ML estimates for known or invented materials (not calculations)

With ML-r²SCAN, we obtain for Ca<sub>4</sub>Cr<sub>3</sub>Ag<sub>4</sub>Pt<sub>2</sub>Au<sub>24</sub> (Cmcm, No. 63) a spectral reflectance R(λ) at 450 nm of 52.3 %.
Calculations on ScCo<sub>7</sub> (Fm-3m, No. 225) with ML-r²SCAN yield a spectral reflectance R(λ) at 450 nm of 57.6 %.
Calculations on MnY4Ru (F-43m) with ML-r²SCAN yield a spectral reflectance R(λ) at 450 nm of 55.2 %.
With ML-r²SCAN, we obtain for Mg2MnAg2 (Cmcm) a spectral reflectance R(λ) at 450 nm of 66.3 %.
Calculations on Ti<sub>3</sub>CrC (P4/mmm, No. 123) with ML-r²SCAN yield a spectral reflectance R(λ) at 450 nm of 48.6 %.
With ML-r²SCAN, we obtain for CaRu (P63/mmc) a spectral reflectance R(λ) at 450 nm of 48.8 %.
Calculations on Sr<sub>3</sub>YRh<sub>4</sub> (P4/mmm, No. 123) with ML-r²SCAN yield a spectral reflectance R(λ) at 450 nm of 39.4 %.
Calculations on CaNiGa4 (Cmce) with ML-r²SCAN yield a spectral reflectance R(λ) at 450 nm of 62.0 %.